In place of calculations or measurements, all entries below give a machine-learned model's estimate of what the named method would yield. Some random noise has been added.

In ML-HSE06, the binding energy (neutral pair relative to its separate neutral parts, positive if bound) associated with a pair of adjacent defects in Ge (Fd-3m) comprising the Be_Ge substitutional defect and Mn at an interstitial site is 1.84 eV.
Using ML-HSE06, we find that the total binding energy for the SiNV cluster in germanium (remark: all defects neutral) is about 1.4 eV.
According to ML-HSE06, the neutral-state binding energy for the first-neighbour pair formed by one Cu atom in an interstitial position and Ga substituting for Si in SiGe, ordered as zinc blende (the real alloy is random) equals 1.4 eV.
Estimated neutral binding energy (referenced to the two isolated neutral defects, positive if pairing is favoured) for the B interstitial immediately neighbouring Sc on the Ge sublattice in SiGe (ML-HSE06): 3.89 eV.
Method: ML-HSE06; property: association energy (energy released on pairing, with all species neutral); structure: the 1NN complex of the Ru_Ge substitutional defect with Hf on a host lattice site in germanium; value: 0.85 eV.
System: the dopant-decorated vacancy SN3V in Si (Fd-3m); functional: ML-HSE06; total binding energy (energy released on assembling the neutral cluster from isolated neutral defects): 10.67 eV.
We consider In substituting for Si paired with a single Zr interstitial at nearest-neighbour distance in SiGe (F-43m), for which the ML-HSE06 neutral-state binding energy is 1.76 eV.
Next is a complex of the Ru_i defect and the S_i defect at nearest-neighbour separation in SiGe, ordered as zinc blende (the real alloy is random), where ML-HSE06 puts the binding energy (neutral pair relative to its separate neutral parts, positive if bound) at about 1.10 eV.
The entry for Ni substituting for Ge paired with Bi at a site normally held by Ge at nearest-neighbour distance in Ge records the ML-HSE06 association energy (energy released on pairing, with all species neutral) as about 1.1 eV.
This section concerns the nearest-neighbour pair of the Co_i defect and substitutional Ru on the Ge site in SiGe, whose pairing energy (isolated neutral defects minus neutral pair, positive if bound) in ML-HSE06 is 1.9 eV.
With the ML-HSE06 functional, the total cluster binding energy for the vacancy-dopant cluster S2NV in silicon (remark: all defects neutral) works out to 8.1 eV.
Property: pair binding strength (energy by which the neutral pair lies below its separate neutral constituents); system: the nearest-neighbour pair of the Mn_i defect and Re occupying one Si site in SiGe, ordered as zinc blende (the real alloy is random); ML-HSE06 value: 2.2 eV.
Turning to the 1NN complex of Mg at a site normally held by Ge with an interstitial Cr atom in germanium, the ML-HSE06 binding energy (neutral pair relative to its separate neutral parts, positive if bound) amounts to 2.2 eV.
The short answer is that the ML-HSE06 pairing energy (isolated neutral defects minus neutral pair, positive if bound) for interstitial Au as a nearest neighbour of an interstitial Pt atom in Ge (Fd-3m) is 1.03 eV.
Here the neutral binding energy (referenced to the two isolated neutral defects, positive if pairing is favoured) for Cr at an interstitial site with one Ba atom in place of a host Ge atom as its nearest neighbour in germanium is given by ML-HSE06 as 2.3 eV.
